# Machine-learning estimates for materials that may not exist

crystal & symmetry & functional & plasma frequency ω$_{p}$ [eV] \\
\hline
Mn$_{2}$NiSn & Fm$\bar{3}$m, No. 225 & ML-r2SCAN & 4.7 \\
Y$_{2}$Pd$_{3}$ & P$\bar{4}$2$_{1}$m, No. 113 & ML-r2SCAN & 3.0 \\